According to ML-r2SCAN, LaGa4Ni4Ge4 (I4/mmm) has a phonon-limited resistivity at 300 K of 28.0 μΩ cm.
According to ML-r2SCAN+rVV10, CaIBr$_{2}$ (#12) has a hole mass of 2.30 m_e.